# Approximate values from a learned model for known or invented materials (not calculations)

When titanium aluminide (101) on CuAl2-type dinickel boride (112) is calculated with ML-r2SCAN+rVV10 (remark: this method failed a lab check), the interfacial cleavage energy is 4.3 J/m^2. When K2NaIn3I6 [C2/m] is calculated with ML-r2SCAN+rVV10, the me* is 0.5 m_e. When Nb13 Zr3 [Pm-3m] is calculated with ML-r²SCAN, the predicted E_gap is 0.0 eV. We ran ML-r2SCAN+rVV10 on Cd1 Rb2 Se5 Ta1 Tl1 [Pmma] and found that its hole effective mass mh* is 1.3 m_e. We ran ML-r²SCAN on Al with P in solid solution (500 K) and found that its Gibbs energy of GB segregation is -0.6 eV. When V on Ga's site in Ga7AlSb8 [F-43m] is calculated with ML-HSE06 (remark: further charges may be stable), the acceptor ionization energy (0/−) is 0.6 eV. When Cmcm InPO4(010) on Pnma SrSnO3(010) is calculated with ML-r2SCAN+rVV10 with HSE06 band edges, the band offset VBM(InPO4) − VBM(SrSnO3) is -1.3 eV. We ran ML-r2SCAN+rVV10 on CuAu(101) on BN(110) (zinc blende structure) (remark: this method failed a lab check) and found that its interfacial cleavage energy is 0.9 J/m^2.